Predictions of a model fitted to DFT for known or invented materials.

ML-r2SCAN+U run on BaCo3Bi2Rh3O18 (space group C2/m, No. 12) finished: single-crystal elastic constant C44 = 65 GPa
ML-r2SCAN+rVV10 and r2SCAN run on NaTmSiS4 (space group P2_12_12_1, No. 19) finished: binding energy of the hole polaron = 106 meV
ML-r2SCAN meta-GGA run on NdPaO4 (space group Cm), at 300 K finished: median vg of heat-carrying phonons = 2.8 km s⁻¹
ML-r2SCAN meta-GGA run on Al3PSe3 (space group Cc) finished: zero-point energy (ZPE) = 44 meV atom⁻¹